Na$_2$ZnSnSe$_4$ in I-42m, tetragonal, Mg substitutional on Na (Mg$_{Na}$) | ML-HSE (remark: further charges may be stable) | donor level (+/0) above E$_v$ 1.96 eV
CuNiCoFeO$_4$ in Pm, monoclinic, diffusion of interstitial Cu, ion charge: 3, path: the easiest | ML-HSE06 on a learned potential's paths | migration barrier E$_m$ 0.20 eV
RuCa₂F₈ in P3m1 | ML-r²SCAN (remark: without LO-TO splitting) | highest phonon wavenumber at q = 0 (without LO–TO splitting) 646 cm-1
amorphous SiO2/HfO2 with an oxide layer of 75% Li and 25% Be | ML-r²SCAN (remark: a learned potential made the glass; this method failed a lab check; the HfO2 is largely crystalline) | threshold voltage shift -0.677 V
cubic BaSnO$_3$ (110) covered by monoclinic HfZrO$_4$ (001) [ferroelectric hafnia (100)] | ML-r2SCAN+rVV10 with HSE06 band edges | valence band lineup (HfZrO$_4$ measured from BaSnO$_3$) 0.02 eV
Au2VSb in Pccm, (010) surface | an ML model of the study of adsorption in HSE06+D4 (starting from r2SCAN's structures) | HSE06-D4 E$_{ad}$ of H 0.02 eV
AlGaSb$_2$ (001) covered by MnPt$_3$ | ML-r²SCAN | interfacial energy γ -0.29 J/m2
SnMg$_2$S$_3$ in Cmcm, orthorhombic | ML-r²SCAN | formation energy from the elements -1.19 eV per atom
Si$_4$O$_5$ in I4/m, tetragonal | ML-r2SCAN+U | incompressibility 73 GPa
B$_4$TeO$_8$ in C2/c, monoclinic | ML-HSE | optical dielectric constant 3.60
CaNi$_2$Si$_2$ in I4/mmm, tetragonal | ML-r²SCAN | ρ(300 K) 14.2 micro-ohm cm
C11H14ClNO2 in P21 | ML-r2SCAN+rVV10 | modulus of rigidity (G) 5.4 GPa
W$_3$Os/HfO$_2$ stack | ML-r²SCAN (remark: a learned potential made the glass; this method failed a lab check) | effective work function 3.97 eV
Li5Mn9TiO20 in P-1 | ML-r2SCAN+U+rVV10 | modulus of rigidity (G) 62 GPa
MgV$_2$SiSb$_3$ in P3, trigonal | ML-r²SCAN | predicted bandgap 0.00 eV
calcium strontium orthosilicate (SrCaSiO$_4$) in P2$_1$/c, monoclinic, (11-1) slab | ML-r²SCAN | valence band maximum below the vacuum level 5.09 eV
ZrGa$_8$C$_7$ in R-3m, rhombohedral, v$_{Ga}$ migration, path: the easiest | ML-r2SCAN on a learned potential's paths | migration barrier E$_m$ 1.19 eV
Nb$_{0.6}$P$_{0.4}$O$_{2.5}$/4H-SiC | ML-r2SCAN with hybrid band edges (remark: a learned potential made the glass; this method failed a lab check) | conduction band lineup (Nb$_{0.6}$P$_{0.4}$O$_{2.5}$ measured from 4H-SiC) 0.63 eV
Zn$_{32}$Te$_5$Se$_{12}$S$_{15}$ in Pc, monoclinic | ML-HSE | optical dielectric constant 5.97
orthorhombic Y$_3$TaO$_7$ (100) deposited on trigonal CaI$_2$ (0001) | ML-r2SCAN+rVV10 (remark: this method failed a lab check) | ideal work of separation (W$_{sep}$) 0.32 J/m2
Tb$_{16}$FeP$_{15}$ in Im-3m, cubic | ML-r²SCAN | incompressibility 88 GPa
Tb$_3$CuO$_6$ in P-1, triclinic | ML-r2SCAN+U | formation energy from the elements -3.12 eV per atom
a-Sn$_{0.37}$Si$_{0.27}$In$_{0.24}$Ga$_{0.12}$O$_{1.82}$ | ML-r2SCAN+rVV10 (remark: a learned potential made the glass) | Young's modulus of elasticity 100 GPa
SrLaAgTeS2 in Cmcm | ML-HSE | optical dielectric constant 5.88